Learned estimates of DFT results for known or invented materials

| Compound | Space group | Case | Theory | Result |
|---|---|---|---|---|
| La2IrSi2 | Pbam | - | ML-r²SCAN | worst-axis resistivity scaling figure of merit ρ_0 × λ 41 ×10⁻¹⁶ Ω m² |
| Nb2PdTe4 | C2/m | - | ML-r²SCAN | interconnect figure of merit ρλ 30 ×10⁻¹⁶ Ω m² |
| Cu4ScSe4 | I-42m | neutral V_Se, Se-rich conditions | ML-r²SCAN | unrelaxed formation energy E_f 3.4 eV |
| YRuPtZn | F-43m | - | ML-r²SCAN | volume-normalized absorption cross section of a small nanosphere in water (700–1350 nm) 5.0 μm²/μm³ |
| AuCs2FeH6 | I4/mmm | - | ML-r²SCAN | average volume per atom 17 Å3/atom |
| YBi3Au5 | F-43m | - | ML-r²SCAN | colour parameter L* 82 |
| Zr2Sn3 | Cmce | - | ML-r²SCAN | absorptive part of the interband relative permittivity at 2 eV 24 |
| SrTeF6 | Fdd2 | - | ML-r²SCAN+rVV10 | theoretical density 4.5 g/cc |
| SrCaO2 | Pnma | at 300 K | ML-r²SCAN | lattice contribution to the thermal diffusivity 2.1 mm²/s |
| Pd3Ag2Se2 | P4/nmm | - | ML-r²SCAN | lowest plasma frequency ω_p 2.7 eV |
| C26H36In2Br6N2 | P-1 | - | ML-r²SCAN+rVV10 | CB1–CB2 separation 0.2 eV |
| AgScTe2 | P-421m | - | ML-r²SCAN+rVV10 | single-crystal elastic constant C33 78 GPa |
| BaSrTe4Ti | P21/m | - | ML-r²SCAN+rVV10 shifted to the HSE06 gap | predicted optical absorption onset relative to E_g 0.22 eV |
| HfO7Ta2 | Cm | - | ML-r²SCAN | predicted minimum direct band gap 3.6 eV |
| Cu2Ga3LaPr | Cmcm | - | ML-r²SCAN | imaginary part of the dielectric function at 633 nm 16 |
| Au2Se2Y7 | Imm2 | - | ML-r²SCAN | phonon free energy F_ph(100 K) 14 meV atom⁻¹ |